Estimates for ideal, clean interfaces

Within ML-estimated r2SCAN+rVV10, P63/mmc Ti3Al(20-21) on Im-3m Na(111) is found to have an ideal work of separation (W_sep) of 1.19 J m⁻².
Pt2Te3 (0001) [R-3m] with a Mo2GaC (0001) [P63/mmc] overlayer was studied in ML-estimated r2SCAN+rVV10, where its ideal work of separation (W_sep) equals 2.33 J m⁻².